| Formula | Space group | Functional | Estimated energy gap [eV] |
|---|---|---|---|
| Hf2Sb2O7 | P-1 | ML-hybrid DFT (HSE06) | 3.70 |